A machine-learned model estimated all of the following values to approximate the stated functional; they are not calculations or measurements. Some random noise has been added.

Based on estimated r2SCAN meta-GGA, the dopant segregation energy for the Sn_Si substitutional defect where Ni meets Si (001) (remark: an idealized interface) is estimated at -0.8 eV.
Within the estimated r2SCAN+rVV10 approximation, the relaxed separation work for the Sn (100)/ZnAl2O4 (001) (spinel structure) interface with 10.0 atoms/nm² of B (remark: this method failed a lab check: a work of adhesion's change between two substrates) takes the value 1.0 J m-2.
For the relaxed work of separation (impurity left on the energetically preferred surface) of the Sn (100)/TaN (10-10) (tungsten carbide structure) boundary decorated with Cr at 4.0 atoms per nm² (remark: this method has passed no lab check, and failed one on pairs that react), estimated r2SCAN+rVV10 yields 1.5 J m-2.
For the Ag(Si)-Li(Si) complex in Si, the estimated HSE06 hybrid DFT binding energy (positive if they attract) (between neutral defects) is about 1.88 eV.
In estimated HSE06 hybrid DFT, the E_b (neutral defects, positive means attraction) associated with the As-Be pair (As_Si–Be_Si) in zinc-blende Si0.5Ge0.5 (ordered alloy) is 1.54 eV.
Using estimated r2SCAN+rVV10, we find that the work of separation (relaxed, with the impurity staying on whichever surface gives the lower energy) for NiAl (110) deposited over 13.6 atoms of F per square nanometre on Ta2C (01-11) (anti-CdI2 structure) (remark: this method has passed no lab check, and failed one on pairs that react) is about 1.08 J m-2.
What does estimated r2SCAN meta-GGA give for the relaxed interfacial work of separation of the Pd (111)/ZrO2 (210) (polar orthorhombic hafnia structure) interface after the addition of 6.0e14 Cl atoms per square centimetre (remark: not checked against measurements)? 0.4 J m-2.
For reference, the estimated r2SCAN+rVV10 relaxed separation energy per unit area for an interface holding Si at an areal density of 1.8 nm^-2 between Sn (100) and SnO2 (101) (rutile structure) (remark: this method failed a lab check: a work of adhesion's change between two substrates) is about 0.4 J m-2.
The estimated r2SCAN meta-GGA value of the work of adhesion (energy per area to part the interface into relaxed surfaces, leaving the impurity where the energy is lower) for the Mg (0001)-on-TiC (001) (rock salt structure) interface carrying an amount of F equivalent to 0.75 ML (remark: not checked against measurements) is 1.5 J m-2.
Note that the estimated HSE06 hybrid DFT interstitial detachment energy (cost of moving the added interstitial far from the cluster, all species neutral) for the complex formed when an interstitial Ni atom joins a cluster of three Zn substituted next to a vacancy in diamond-cubic Ge (Fd-3m) is 1.4 eV.
Modelling the TiN (001)/MoB (112) (α-MoB structure) stack with S at an areal density of 14.3 nm^-2 between the layers (remark: this method has passed no lab check, and failed one on pairs that react) with estimated r2SCAN+rVV10, one finds that the film-substrate work of separation (including relaxation, with the impurity remaining on the surface where it is more stable) is 1.10 J m-2.
In the case of a complex of Mg substituting for Ge and Y substituting for Si in zinc blende Si0.5Ge0.5 (an ordered alloy), the E_bind (positive means attraction) for neutral pair from neutral constituents from estimated HSE06 hybrid DFT is 2.5 eV.
With estimated r2SCAN meta-GGA, the interface segregation energy for an extra Hf atom between lattice sites at the junction of FeGe (FeSi type) and Ge (001) (remark: an idealized interface) is -3.40 eV.
In the estimated r2SCAN meta-GGA description of a film of Zn (0001) on Ta2C (01-12) (anti-CdI2 structure) with H impurities at 4.4e14 cm⁻² at the interface (remark: not checked against measurements), the interfacial work of separation (both surfaces relaxed, impurity retained by the one that binds it more strongly) is 1.99 J m-2.
Q: What is the estimated r2SCAN+rVV10 interfacial work of separation for a film of Pd (001) on NbN (001) (rock salt structure) with Cl at an areal density of 7.2 nm^-2 at the interface (remark: this method has passed no lab check, and failed one on pairs that react)? A: about 1.0 J m-2.
For the Sc-Mo pair (Scᵢ–Mo_Al) in θ-Al₂O₃ (C2/m), we find the estimated HSE06 hybrid DFT binding energy of the complex for neutral pair from neutral constituents (isolated defects minus complex) to be 1.14 eV.
For the work of separation (relaxed, with the impurity staying on whichever surface gives the lower energy) for the interface between Bi (0001) and TiSi (210) (FeB structure) containing an amount of O equivalent to 1.12 ML (remark: not checked against measurements), the estimated r2SCAN meta-GGA value is 0.3 J m-2.
